Predictions of a model fitted to DFT for known or invented materials (not simulated directly).

compound; symmetry; theory; ε∞
ErMoN3; C2/c; ML-HSE06; 6.65
InAg3MoAs2O11; P-1; ML-HSE06; 3.97
YKP2S6; P-31c; ML-HSE06; 4.12
SrPdSc2O6; P21/c; ML-r2SCAN; 5.47